Task: estimate the ML-r2SCAN, quasi-harmonic to first order result for Zn$_{3}$BN$_{3}$ in I$\bar{4}$3m, no. 217.
Answer: α$_{V}$/3 at 300 K (r2SCAN) 6.6 10⁻⁶/K

Q: What does ML-r2SCAN give for TiC in P-6?
A: The average linear thermal expansion coefficient at 300 K is 5.8 10⁻⁶/K.

Task: estimate the ML-r2SCAN result for Cu12GeSi3 in P4/mmm.
Answer: average linear thermal expansion coefficient at 300 K 16.8 10⁻⁶/K

Q: What does ML-r2SCAN, quasi-harmonic to first order give for the calcium nickel antimonide Ca$_{6}$Ni$_{6}$Sb$_{17}$ in I$\bar{4}$3m, no. 217?
A: The α$_{V}$/3 at 300 K (r2SCAN) is 14.8 10⁻⁶/K.

Task: estimate the ML-r2SCAN result for CrV$_{6}$As$_{4}$P in P3m1, no. 156.
Answer: average linear thermal expansion coefficient at 300 K 10.4 10⁻⁶/K

Task: estimate the ML-r2SCAN result for Zn2SiO4 in I-42m.
Answer: average linear thermal expansion coefficient at 300 K 2.3 10⁻⁶/K

Task: estimate the ML-r2SCAN+rVV10, quasi-harmonic to first order result for CsOCl in Pmmn, no. 59.
Answer: α$_{V}$/3 at 300 K (r2SCAN) 35.5 10⁻⁶/K

Task: estimate the ML-r2SCAN result for SrAl6Si3C6 in Cmc21.
Answer: average linear thermal expansion coefficient at 300 K 5.0 10⁻⁶/K

Task: estimate the ML-r2SCAN result for FrVTeO6 in P21/c.
Answer: average linear thermal expansion coefficient at 300 K 11.8 10⁻⁶/K

Q: What does ML-r2SCAN, quasi-harmonic to first order give for B$_{21}$O$_{24}$P$_{5}$ in P312, no. 149?
A: The α$_{V}$/3 at 300 K (r2SCAN) is 3.3 10⁻⁶/K.

Task: estimate the ML-r2SCAN, quasi-harmonic to first order result for VSr$_{3}$AsO$_{8}$ in P2/m, no. 10.
Answer: α$_{V}$/3 at 300 K (r2SCAN) 13.9 10⁻⁶/K

Q: What does ML-r2SCAN give for the calcium gold arsenide CaAuAs in P6$_{3}$/mmc, no. 194?
A: The average linear thermal expansion coefficient at 300 K is 16.6 10⁻⁶/K.

Q: What does ML-r2SCAN give for Te$_{9}$As$_{2}$Se$_{6}$O$_{20}$ in I4/mmm, no. 139?
A: The average linear thermal expansion coefficient at 300 K is 14.5 10⁻⁶/K.

Q: What does ML-r2SCAN give for Sc6Ge7Al16 in Fm-3m?
A: The average linear thermal expansion coefficient at 300 K is 14.0 10⁻⁶/K.

Task: estimate the ML-r2SCAN result for TaCo3 in Immm.
Answer: average linear thermal expansion coefficient at 300 K 9.3 10⁻⁶/K

Q: What does ML-r2SCAN give for the Ag-Au-Bi compound AgAuBi in P4/nmm, no. 129?
A: The average linear thermal expansion coefficient at 300 K is 21.0 10⁻⁶/K.

Task: estimate the ML-r2SCAN result for the thorium chromium carbide ThCr$_{4}$C$_{4}$ in I4/m, no. 87.
Answer: average linear thermal expansion coefficient at 300 K 5.8 10⁻⁶/K

Task: estimate the ML-r2SCAN result for SrRh2Al8 in Pbam.
Answer: average linear thermal expansion coefficient at 300 K 10.6 10⁻⁶/K

Task: estimate the ML-r2SCAN+rVV10, quasi-harmonic to first order result for Bi$_{2}$Lu$_{3}$Y$_{8}$As$_{6}$Se$_{3}$ in Pmmn, no. 59.
Answer: α$_{V}$/3 at 300 K (r2SCAN) 10.5 10⁻⁶/K

Q: What does ML-r2SCAN, quasi-harmonic to first order give for Ni$_{12}$Al$_{10}$Y$_{6}$Ge$_{3}$As$_{13}$ in Amm2, no. 38?
A: The α$_{V}$/3 at 300 K (r2SCAN) is 11.4 10⁻⁶/K.

Q: What does ML-r2SCAN, quasi-harmonic to first order give for Sc2GeN in P63/mmc?
A: The α$_{V}$/3 at 300 K (r2SCAN) is 9.7 10⁻⁶/K.

Task: estimate the ML-r2SCAN, quasi-harmonic to first order result for the barium actinium oxide BaAc$_{2}$O$_{4}$ in Pnma, no. 62.
Answer: α$_{V}$/3 at 300 K (r2SCAN) 12.5 10⁻⁶/K

Task: estimate the ML-r2SCAN, quasi-harmonic to first order result for SiN in Cmc21.
Answer: α$_{V}$/3 at 300 K (r2SCAN) 2.8 10⁻⁶/K

Task: estimate the ML-r2SCAN result for the yttrium cobalt germanide YCo$_{2}$Ge$_{2}$ in I4/mmm, no. 139.
Answer: average linear thermal expansion coefficient at 300 K 10.3 10⁻⁶/K